A fitted model's guesses (not simulated directly).

[ML-r2SCANh] NiPdO₃ (nickel palladium oxide) [R3c]: static permittivity = 15.3
[ML-r2SCAN+U and HSE06] Mg3MnCr6Ag2O23 [P-1]: static permittivity = 8.8
[ML-r2SCAN] LaAu₂S₄F [Pbca]: static permittivity = 12.6
[ML-r2SCAN] Li₃InS₃ (lithium indium sulfide) [R3̄]: static permittivity = 12.7
[ML-r2SCAN and r2SCAN+rVV10] Ca₄Mg₅Pb₉S₁₈ (calcium magnesium lead sulfide) [I4̄3m]: static permittivity = 35.0
[ML-r2SCAN+U and HSE06] Sr₂CrAsO₆ [P2₁/m]: static permittivity = 22.3
[ML-HSEsol] Mg3CdTe4 [R-3m]: static permittivity = 23.4
[ML-r2SCANh] ZnSb (zinc antimonide) [R3̄m]: static permittivity = 23.6
[ML-r2SCAN and r2SCAN+rVV10] PrTeCl [P4/nmm]: static permittivity = 15.8
[ML-PBE0] AlGe₂TaO₈ [Immm]: static permittivity = 21.3
[ML-r2SCAN+U and HSE06] Ba₃MgMo₂O₉ (barium magnesium molybdenum oxide) [C2]: static permittivity = 24.9
[ML-r2SCAN] Sr12Ru4N15F [R-3m]: static permittivity = 17.5
[ML-r2SCAN+U, with HSE06's ε∞] In₂Ba₂O₇ (indium barium oxide) [C2/m]: static permittivity = 11.2
[ML-HSE06] CaS2O7 [P-1]: static permittivity = 4.41
[ML-r2SCAN] Cd4SCl6 [P42/nmc]: static permittivity = 10.6
[ML-r2SCAN+rVV10] SrZnB2F8 [P-3m1]: static permittivity = 7.5
[ML-HSE06] Ba₃W₄O₁₅ (barium tungsten oxide) [P1̄]: static permittivity = 15.4
[ML-r2SCAN] Li₅AuO₄ (lithium gold oxide) [C2/m]: static permittivity = 9.2
[ML-r2SCANh] MoO3 [P212121]: static permittivity = 25.1
[ML-r2SCAN and HSE06] Sr₂PdTiO₆ (strontium palladium titanium oxide) [I4/m]: static permittivity = 41.5
[ML-r2SCAN+rVV10 and HSE06] CuC₁₂N₄H₈Se₂I₂ [P1̄]: static permittivity = 4.76
[ML-r2SCAN+U and HSE06] Y₂GaVO₆ (yttrium gallium vanadium oxide) [P2₁/c]: static permittivity = 17.9
[ML-r2SCAN+U and HSE06] Mg₈Mn₃Fe₄H₁₈O₂₆ [P2₁/c]: static permittivity = 9.6
[ML-r2SCAN] LaInW2O8 [I-4]: static permittivity = 23.8
[ML-r2SCAN] NaLi₃InRh₃O₈ [P3̄]: static permittivity = 12.5
[ML-r2SCAN] CaTa₂O₆ (calcium tantalum oxide) [Pmn2₁]: static permittivity = 63.8
[ML-r2SCAN+U+rVV10, with HSE06's ε∞] SnMg2O3 [Pmmn]: static permittivity = 12.6
[ML-r2SCANh] GaAl₇N₈ (gallium aluminum nitride) [Cm]: static permittivity = 8.2
[ML-HSE06] Rb2Si2O5 [Ccc2]: static permittivity = 6.07
[ML-r2SCAN] K₃Ag₃As₂ (potassium silver arsenide) [R3̄m]: static permittivity = 12.1
[ML-r2SCAN] Yb₃InO₆ (ytterbium indium oxide) [Cmc2₁]: static permittivity = 15.5
[ML-r2SCAN and r2SCAN+rVV10] Sr2ScInSe5 [Cmc21]: static permittivity = 15.6